Output of a DFT surrogate for real and hypothetical materials.

- Rh3InAl2CaSe2S8 (space group No. 99): ML-r2SCAN+rVV10 predicted band gap 0.7 eV
- Sr2PF(210) slab (space group No. 227), from the bulk band edges: ML-HSE06 ionization energy 3.3 eV
- Ta2NbN3 (space group Cmcm), (010) surface: ML-r2SCAN surface energy 2.1 J/m2
- lead metastannate–calcium stannate heterointerface on KTa0.5Sb0.5O3(001): an ML model of a dielectric-dependent hybrid+SOC (remark: this method failed a lab check) electron barrier from the first layer into the second 0.4 eV
- I-43m Ca4Al6O13(100) on Fm-3m Na2S(111): ML-r2SCAN+rVV10 with HSE06 band edges valence offset (film less substrate) -1.8 eV
- monoclinic SrGa4O7(100)/indium monoselenide (0001) (P-6m2) interface: ML-r2SCAN+rVV10 (remark: this method failed a lab check) work of separation 0.4 J/m²
- Pt(001) on NaCl(110) (rock salt structure): ML-r2SCAN+rVV10 with HSE06 band edges electron barrier 3.1 eV
- C18H13NO (space group No. 15): ML-r2SCAN electronic permittivity by r2SCAN 3.1
- Hf6Ga7N9 (space group R3m): ML-r2SCAN+rVV10 bulk modulus 168 GPa
- SnHgCs2S4 (space group No. 14): ML-r2SCAN+rVV10 hole mass 3.2 m_e
- monolayer MoSi2N4 supported on titanium nitride (110): ML-r2SCAN+rVV10 with HSE06 band edges (remark: this method failed a lab check) electron barrier -0.1 eV
- amorphous Se0.94Ga0.06: ML-r2SCAN (remark: a learned potential made the glass) static dielectric constant 9
- Th4Ge3N2 (space group No. 139): ML-r2SCAN plasma energy in r2SCAN 2.6 eV
- amorphous Ge0.4Se0.4As0.11Si0.09: ML-r2SCAN+D3 (remark: a learned potential made the glass) predicted gap without tail states 1.4 eV
- Mo2RhNi (space group No. 1): ML-r2SCAN+rVV10 bulk modulus 285 GPa
- Zn3Cu8 (space group No. 12): ML-r2SCAN+rVV10 bulk modulus 156 GPa